Estimated by a model fitted to DFT

Task: estimate the ML-r2SCAN+rVV10 result for NaBr(100) with a Zn(0001) overlayer (remark: this method failed a lab check: work of separation).
Answer: ideal work of separation 0.36 J/m²

Task: estimate the ML-r2SCAN+rVV10 result for P-3m1 SnS2(0001) on P63mc GaN(0001)B.
Answer: ideal work of separation 0.64 J/m²

Task: estimate the ML-r2SCAN+rVV10 result for ZrB12(100) with a TiAl3(001) overlayer.
Answer: ideal work of separation 4.58 J/m²

Task: estimate the ML-r2SCAN+rVV10 result for MgAu(100) with a Hf(10-11) overlayer.
Answer: ideal work of separation 3.4 J/m²

Q: What does ML-r2SCAN+rVV10 give for RuP2(010) with a PdCoO2(0001) overlayer (remark: this method failed a lab check: work of separation)?
A: The ideal work of separation is 4.42 J/m².

Task: estimate the ML-r2SCAN+rVV10 result for BaCO3(001) with a CrSb(10-10) overlayer (remark: this method failed a lab check: work of separation).
Answer: ideal work of separation 0.32 J/m²

Q: What does ML-r2SCAN+rVV10 give for Sr3SiO5(100) with a monoclinic HfO2(10-1) overlayer?
A: The ideal work of separation is 1.98 J/m².

Task: estimate the ML-r2SCAN+rVV10 result for NiF2(100) with a PdS(001) overlayer.
Answer: ideal work of separation 0.48 J/m²

Q: What does ML-r2SCAN+rVV10 give for RuAl(100) with a BaAg5(10-10) overlayer?
A: The ideal work of separation is 2.87 J/m².

Q: What does ML-r2SCAN+rVV10 give for LuVO4(100) with a Pd2Si(10-10) overlayer (remark: this method failed a lab check: work of separation)?
A: The ideal work of separation is 0.94 J/m².

Q: What does ML-r2SCAN+rVV10 give for Cu2MgSiS4(010) with a WP2(010) overlayer (remark: this method failed a lab check: work of separation)?
A: The ideal work of separation is 0.41 J/m².

Task: estimate the ML-r2SCAN+rVV10 result for TiN(100) with a Cu3Au(111) overlayer.
Answer: ideal work of separation 1.68 J/m²